# A fitted model's guesses for possibly hypothetical materials

* CrMoF5 [No. 14]: ML-r2SCAN+U net magnetization 0.148 T
* CuZnV2O7 [R-3m]: ML-r2SCAN meta-GGA below-bandgap Fresnel reflectance 0.136